Machine-learning estimates

When Sb (0001) deposited on LiYF4 (112) is calculated with ML-r2SCAN+rVV10 with HSE06 band edges, the E_c − E_F at the interface is 4.32 eV.
When AgScSe2 (10-10)/LiCl (100) is calculated with ML-r2SCAN+rVV10 with HSE06 band edges, the valence band discontinuity ΔE_v (positive if higher in the film) is 3.12 eV.
When the Zr2Nb4Ni7(10-14) surface (space group #166) is calculated with ML-r2SCAN, the surface formation energy is 2.37 J/m2.
When Fm-3m NaI(100) on Pmc21 AlGaN2(010) [wurtzite (10-10)], fit 2 is calculated with ML-r2SCAN+rVV10 with HSE06 band edges, the valence band discontinuity ΔE_v (positive if higher in the film) is -0.23 eV.
We ran ML-r2SCAN+rVV10 on GaAlSi2As2 (space group P63mc) and found that its bulk modulus is 82 GPa.
When Cs3NbTe4 (space group Pnma) is calculated with ML-GW (G0W0 from r2SCAN), the predicted energy band gap is 2.76 eV.
We ran ML-r2SCAN+U on NbAs3O8 (space group #38) and found that its bulk modulus is 53 GPa.
When the Cs3Na2Cl5(112) surface (space group #71) is calculated with ML-r2SCAN+rVV10, the ionization energy is 6.04 eV.
We ran ML-r2SCAN on TlZnAg3 (space group #161) (remark: without LO-TO splitting) and found that its highest phonon wavenumber at q = 0 (without LO–TO splitting) is 177 cm^-1.
We ran an ML model of the study of a defect (r2SCAN, against HSE06's band edges) on vanadium on the molybdenum site in Y2Mo3O12 (space group #32) (remark: further charges may be stable) and found that its E_f(defect) at E_F = (E_V + E_C)/2 for the most favorable chemical potentials is 1.67 eV.
We ran ML-r2SCAN with HSE06 band edges on vanadium on the hafnium site in Hf3SnO8 (space group #147) (in the growth limit that most favours this defect) (remark: further charges may be stable) and found that its ΔH_f (E_F = E_VBM + E_g/2) is 1.10 eV.
We ran ML-r2SCAN on Gd9Hf3V24W2N18 (space group #8) and found that its electrical resistivity at 300 K is 72 μΩ-cm.